crystal & space group & theory & remark & pressure coefficient of the band gap dE_g/dP [meV/GPa] \\
\hline
Sr3MnPdO6 & R-3c & ML-r2SCAN & - & 2 \\
K3Rb3As2 & R-3 & ML-r2SCAN+rVV10 & - & 127 \\
SrGeOS2 & P212121 & ML-r2SCAN & - & 36 \\
RbSO3F & Pnma & ML-r2SCAN & - & 156 \\
K2HgS2 (potassium mercury sulfide) & Pbcm, orthorhombic & ML-r2SCAN+rVV10 & - & 22 \\
BaAg2SiS4 & I-42m, tetragonal & ML-r2SCAN & - & -5 \\
mullite-type Bi2Ga2Fe2O9 & - & ML-r2SCAN & - & -12 \\
Mg3NbAs3O & Pnma & ML-r2SCAN+rVV10 & - & -11 \\
PrOCl & P4/nmm & ML-r2SCAN+rVV10 & 4f levels left out & -55 \\
VZn3Te2AuO12 & P-1, triclinic & ML-r2SCAN & - & 7 \\
KNaFeH8N4 & P-1 & ML-r2SCAN & - & 117 \\
Si3Ag6Te5S17 & P2_1/c, monoclinic & ML-r2SCAN & - & -52 \\
BaCo4O8 (barium cobalt oxide) & R-3m, rhombohedral & ML-r2SCAN+U & - & -17 \\
Zn2Fe2OS2F2 & I4/mmm, tetragonal & ML-r2SCAN & - & -2 \\
ZnTi8O16 (zinc titanium oxide) & P1, triclinic & ML-r2SCAN+U & - & -16 \\